Surrogate-model predictions

A nearest-neighbor Mg$_{\mathrm{Sn}}$–K$_{\mathrm{i}}$ pair in cassiterite (stannic oxide) was studied in estimated HSE06 (remark: shallow levels aren't counted), where its donor level (+/0) below E$_c$ equals 2.15 eV.